Estimates from a network trained on simulations (not simulated directly).

Calculations on monoclinic NaNS2O4F2 (space group P2/m, #10) with ML-HSE06 hybrid DFT yield a predicted bandgap of 7.77 eV.